Machine-learning estimates, not calculations

ML-estimated r2SCAN+rVV10 predicts that the RbHoO₂(0001) [R-3m]/PbTiO₃(100) [Pm-3m] interface has a work of separation of 0.4 J/m².

ML-estimated r2SCAN+rVV10 gives the V₃Sb(110) [Pm-3n]/Sr₄As₂O(001) [I4/mmm] interface (remark: this method failed a lab check: work of separation) a work of separation of 1.8 J/m².

ML-estimated r2SCAN+rVV10 gives the Ba₃SnO(110) [Pm-3m]/YCu₅(10-10) [P6/mmm] interface a work of separation of 1.2 J/m².

ML-estimated r2SCAN+rVV10 gives the interface between In(101) and Nb₂O₅(110) (B-type pentoxide type) (remark: this method failed a lab check: a work of adhesion's change between two substrates) a work of separation of 0.8 J/m².